# Output of a DFT surrogate for real and hypothetical materials (not simulated directly)

Compound, Space group, Functional, Im ε_inter at ħω = 0.5 eV
As2Hf4PS, Immm, ML-r2SCAN, 51